{"compound": "VPdRhZr", "space_group": "I-4m2", "method": "ML-DFT-r2SCAN", "reflectance at 550 nm [%]": 53.5}
{"compound": "Zr2TaB2", "space_group": "I4/mmm", "method": "ML-DFT-r2SCAN", "smallest principal Drude plasma energy ħω_p [eV]": 3.88}
{"compound": "Sn2AuPdLa", "space_group": "P2_1/m", "method": "ML-DFT-r2SCAN", "volume-normalized absorption cross section of a small nanosphere in water (400–700 nm) [μm²/μm³]": 19.0}
{"compound": "Li16Y8CrAu7O32", "space_group": "P1", "method": "ML-r2SCAN+U", "cell volume per atom [Å³/atom]": 11.7}